- Zr5Ge3 on β-Ga2O3(-201): ML-r2SCAN with HSE06 band edges (remark: this method failed a lab check) Schottky barrier Φn -0.21 eV
- PdSn on SiGe(110): ML-r2SCAN with HSE06 band edges (remark: this method failed a lab check) Schottky barrier Φn 0.78 eV